At the ML-r²SCAN level, FeAg8 (I4/mmm) shows an imaginary part of the dielectric constant due to interband transitions at 0.75 eV of 63.